# Neural-network predictions for real and hypothetical materials (not calculations)

Calculations on Mo (110)/Ti-terminated Ti2GaC (0001) with ML-r²SCAN+rVV10 (remark: this method failed a lab check) yield a W_sep of 5.18 J/m2.

Calculations on Cd (0001)/NbC (110) with ML-r²SCAN+rVV10 (remark: this method failed a lab check) yield a W_sep of 2.18 J/m2.

With ML-r²SCAN+rVV10, we obtain for Sb (0001)/BeAl2O4 (100) (remark: this method failed a lab check) a W_sep of 0.54 J/m2.

With ML-r²SCAN+rVV10, we obtain for CoAl (110)/La2SiO5 (−101) (remark: this method failed a lab check) a W_sep of 1.09 J/m2.